Q: What does ML-r²SCAN give for K3Ta5Ag2O15 (P21/m)?
A: The formation energy is -2.6 eV per atom.